Estimates, from a fitted model

compound | ML-estimated band gap E_g [eV]
Cu₁.₉₆Cd₀.₈₄₁₅Be₀.₁₄₈₅Ge₀.₂₈Si₀.₇₄Se₄, 1.73
Cs2Mo0.97W0.03, 1.81
MnAs₁.₉₅P₀.₀₅O₇, 2.24
K2NbFe0.06Cu0.94Se4, 2.04
LiNi0.2Mg0.8VO4, 2.68
Tl₃Pd₀.₉₈Te₀.₀₂Br₅, 1.51
Sn₀.₇Ti₀.₃O₂, 3.51
Ca₀.₉Cd₀.₁Br₂, 5.93
Ti₀.₉Sm₀.₁O₂, 3.18
Rb2Ge0.92Si0.08B4O9, 5.57
Ru₀.₈Fe₀.₂Sb₂, 0.15
CaTl₂GeBr₆Cl₂, 3.27
Pb1.97Sn1.03O4, 2.68
RbSb₀.₈₅As₀.₁₅Se₂, 1.49
Ba₆Ga₆Hg₂GeSe₁₉, 2.31
KO₈S₂Sc, 6.00